# Predictions of a model fitted to DFT

compound, space group, method, lowest plasma frequency [eV]
PrZnSb2, P21/m, ML-r²SCAN+rVV10, 1.28